CdMgSe₂ in Pmn2₁ | ML-r2SCAN+rVV10 | effective mass of a hole (m*_h) 0.98 m_e
a-Zr₀.₇₅Al₀.₂₅O₁.₃₈₇N₀.₃₂₅ | ML-r2SCAN (remark: a learned potential made the glass) | static relative permittivity ε_r 22.3